Estimates, from a fitted model

# ML-estimated electron work function [eV]; ML-estimated Hill shear modulus [gigapascals]; ML-estimated average atomic volume [Å³]
CH₅As₂GeBr₃: 4.80 5.6 19.40
Er₁.₀₄Ca₃.₉₆Ge₄: 2.64 36.7 25.1
InSnTe: 4.47 16.8 30.9
YbO2: 4.42 69 12.00
Zn5Te2: 4.74 19.2 23.0
Tb0.05Y0.95: 3.13 24.8 33.1
VRhS4: 5.35 32.2 17.38
In₅S₈: 4.76 22.3 23.2
TlBi₀.₇Sb₀.₃Te₂: 4.75 20.1 33.4
BaFe₂As₁.₈Sb₀.₂: 3.08 38.7 20.7
TlBi₀.₃₃Sb₀.₆₇Te₂: 4.77 19.7 33.1
Cs2Mg29: 3.08 18.0 26.4
GaGe₆: 4.64 42.3 21.5
CsFe₂Ge₀.₀₂As₁.₉₈: 1.43 25.7 23.1
TeP2O6 [R3]: 5.64 21.0 14.21
Cs0.2K0.8B5.67: 2.80 100 11.12
Zn0.67Sn1.33N2: 4.68 79 13.51
Hf2.7Zr0.3Ge: 3.78 73 20.2
LuFeS₃: 4.68 33.1 19.75
Sr2MnS3: 3.53 32.4 24.4
In7AgSe11: 5.19 15.3 28.0
BeW₃S₇: 5.23 51 17.60
CoBi₂O₄: 5.01 25.7 15.21
Sc₃Si₂Se₃Br₁₁: 5.20 8.6 30.2
Yb₁₅B₁₉: 2.44 54 14.64
K₀.₀₂Cs₁.₉₈SeB₆: 2.19 40.5 17.43
SbSe2: 5.14 14.4 26.8
BiPSe4: 5.08 13.1 27.0
Se₆Tb: 4.81 13.2 26.4
Rh₀.₈₅Co₀.₁₅: 5.12 137 13.47
Pd2HgO4: 5.45 32.3 12.44
Hf₀.₉Mn₀.₁: 3.95 49.2 21.3